Machine-learning estimates, not calculations

ML-r2SCAN+rVV10 run on Ti(0001) bonded to Hf-terminated SrHfO₃(101) (orthorhombic perovskite type) (remark: this method failed a lab check: a work of adhesion's change between two substrates) finished: work of separation W_sep = 2.2 J/m²
ML-r2SCAN+rVV10 run on I4/mcm Mo5Ge3(100) on P42/nmc ZrO2(001) (remark: this method failed a lab check: work of separation) finished: work of separation W_sep = 1.5 J/m²
ML-r2SCAN+rVV10 run on Pmmn Cu3Sn(001) on I41md TaAs(101) finished: work of separation W_sep = 2.1 J/m²
ML-r2SCAN+rVV10 run on YbHg(111) (Pm3̄m)/BaAl₂O₄(101̄0) (P6₃22) (remark: this method failed a lab check: work of separation) finished: work of separation W_sep = 2 J/m²
ML-r2SCAN+rVV10 run on Ta₃B₂(110) (P4/mbm)/Pm(0001) (P6₃/mmc) finished: work of separation W_sep = 3.5 J/m²
ML-r2SCAN+rVV10 run on Na(110) bonded to CoSi(001) (FeSi type) (remark: this method has passed no lab check, and failed one on pairs that react) finished: work of separation W_sep = 1.4 J/m²
ML-r2SCAN+rVV10 run on Cmcm NiB(010) on Fm-3m BaS(100) (remark: this method failed a lab check: work of separation) finished: work of separation W_sep = 0.7 J/m²
ML-r2SCAN+rVV10 run on BaAg₅(112̄1) (P6/mmm)/LaZn(110) (Pm3̄m) finished: work of separation W_sep = 1.7 J/m²
ML-r2SCAN+rVV10 run on CuAl₂(110) (I4/mcm)/SrCaGe(001) (Pnma) (remark: this method failed a lab check: work of separation) finished: work of separation W_sep = 1.7 J/m²
ML-r2SCAN+rVV10 run on TiN(100) (Fm3̄m)/YSi(001) (Cmcm) finished: work of separation W_sep = 1.2 J/m²
ML-r2SCAN+rVV10 run on TaRu(110) (P4/mmm)/V₃Si(111) (Pm3̄n) finished: work of separation W_sep = 4.6 J/m²
ML-r2SCAN+rVV10 run on Na₂O(110) (Fm3̄m)/SrAgP(101̄0) (P6₃/mmc) finished: work of separation W_sep = 0.7 J/m²
ML-r2SCAN+rVV10 run on Nb(110) bonded to RuSi(110) (caesium chloride type) (remark: this method has passed no lab check, and failed one on pairs that react) finished: work of separation W_sep = 4.2 J/m²
ML-r2SCAN+rVV10 run on BN(110) (F4̄3m)/As₂Se₃(010) (P2₁/c) finished: work of separation W_sep = 0.3 J/m²
ML-r2SCAN+rVV10 run on Co₂MnAl(100) (Fm3̄m)/MoS₂(0001) (R3m) (remark: this method failed a lab check: work of separation) finished: work of separation W_sep = 1.5 J/m²
ML-r2SCAN+rVV10 run on In(101) bonded to Ta-terminated Ta₂B(001) (CuAl2 type) (remark: this method has passed no lab check, and failed one on pairs that react) finished: work of separation W_sep = 2.6 J/m²
ML-r2SCAN+rVV10 run on Ru(101̄0) (P6₃/mmc)/ZnS(110) (F4̄3m) (remark: this method failed a lab check: work of separation) finished: work of separation W_sep = 2 J/m²
ML-r2SCAN+rVV10 run on ZrB₂(101̄1) (P6/mmm)/RbErS₂(101̄4) (R3̄m) (remark: this method failed a lab check: work of separation) finished: work of separation W_sep = 1.1 J/m²
ML-r2SCAN+rVV10 run on Pnma YF3(101) on I4/mcm AgAuF4(112) finished: work of separation W_sep = 0.7 J/m²
ML-r2SCAN+rVV10 run on LaCu₂(0001) (P6/mmm)/AuSn(101̄0) (P6₃/mmc) finished: work of separation W_sep = 2 J/m²
ML-r2SCAN+rVV10 run on W(100) (Im3̄m)/RuO₂(100) (P4₂/mnm) finished: work of separation W_sep = 4.7 J/m²
ML-r2SCAN+rVV10 run on Im-3m V(100) on Fm-3m SnTe(110) (remark: this method failed a lab check: work of separation) finished: work of separation W_sep = 2.3 J/m²
ML-r2SCAN+rVV10 run on HoTl(100) (Pm3̄m)/YSi₂(001) (I4₁/amd) finished: work of separation W_sep = 2.6 J/m²
ML-r2SCAN+rVV10 run on Ibam V6Si5(110) on I4/mcm CuAl2(110) finished: work of separation W_sep = 2.9 J/m²
ML-r2SCAN+rVV10 run on V₂B₃(010) (Cmcm)/PtS(110) (P4₂/mmc) (remark: this method failed a lab check: work of separation) finished: work of separation W_sep = 3.7 J/m²
ML-r2SCAN+rVV10 run on P6/mmm YCu5(10-10) on P-43m Cu3NbS4(100) (remark: this method failed a lab check: work of separation) finished: work of separation W_sep = 2 J/m²
ML-r2SCAN+rVV10 run on FeNi₃(111) (Pm3̄m)/Ta(100) (Im3̄m) finished: work of separation W_sep = 4.5 J/m²
ML-r2SCAN+rVV10 run on V(110) on Ta2O5(111) (B-type pentoxide structure) (remark: this method failed a lab check: a work of adhesion's change between two substrates) finished: work of separation W_sep = 2.7 J/m²
ML-r2SCAN+rVV10 run on HfRu(110) (Pm3̄m)/PtO₂(100) (Pnnm) (remark: this method failed a lab check: work of separation) finished: work of separation W_sep = 5.2 J/m²
ML-r2SCAN+rVV10 run on Fd-3m LaNi2(111) on Fm-3m PtIn2(110) finished: work of separation W_sep = 2.3 J/m²
ML-r2SCAN+rVV10 run on I4/mcm Ta2B(001) on P42/ncm AuI(001) (remark: this method failed a lab check: work of separation) finished: work of separation W_sep = 1.4 J/m²
ML-r2SCAN+rVV10 run on PtSb(101̄0) (P6₃/mmc)/PbSe(111) (Fm3̄m) (remark: this method failed a lab check: work of separation) finished: work of separation W_sep = 0.5 J/m²